These calculated values have been blurred a little, so none is exact

ferroelectric orthorhombic HfO2, O-site C complexed with Hf-site Ti / approximate HSE06 hybrid DFT (remark: the host may rearrange around C_O–Ti_Hf(+6); C_O–Ti_Hf(+6) may not be converged; the host may rearrange around C_O–Ti_Hf(+4)) / charge-state transition level (6+/4+) referenced to the VBM 2.14 eV
α-quartz GeO2 (space group P3121), diffusion of interstitial Mg, charge state +2 / approximate r2SCAN meta-GGA / migration energy along [0 0 1] 0.58 eV
wurtzite GaN (space group P63mc), N-site As complexed with Ga-site Li / approximate HSE06 hybrid DFT (remark: As_N–Li_Ga(+2) can rearrange into a lower defect; As_N–Li_Ga(+2) has rearranged away from the named sites; As_N–Li_Ga can rearrange into a lower defect) / binding energy for (As_N-Li_Ga)^2+ formed from As_N^+ + Li_Ga^+ (positive = bound) 3.83 eV
beta-Ga2O3 (space group C2/m), O-site N complexed with Ga-site Si / approximate HSE06 hybrid DFT (remark: N_O–Si_Ga(+5) is lower with its parts further apart; N_O–Si_Ga(+5) has rearranged away from the named sites; the host may rearrange around N_O–Si_Ga(+5); N_O–Si_Ga(+5) may not be converged) / charge-state transition level (5+/2+) referenced to the VBM 0.55 eV
monoclinic ZrO2 (space group P21/c), Zr-site Sc complexed with Zr-site Ta / approximate HSE06 hybrid DFT / charge-state transition level (0/-) referenced to the VBM 4.6 eV
4H-SiC (space group P63mc), C-site O complexed with the C vacancy / approximate HSE06 hybrid DFT / binding energy for Fermi level at the conduction band minimum (positive = bound) 2.5 eV
w-AlN, N-site C complexed with Al-site Ti / approximate HSE06 hybrid DFT / binding energy for neutral defects (positive = bound) 2.93 eV
diamond cubic Si, substitutional Pt atom complexed with the Si self-interstitial / approximate HSE06 hybrid DFT (remark: Pt_Si–Si_i(0) has rearranged away from the named sites) / binding energy for (Pt_Si-Si_i)^0 formed from Pt_Si^0 + Si_i^0 (positive = bound) 3.47 eV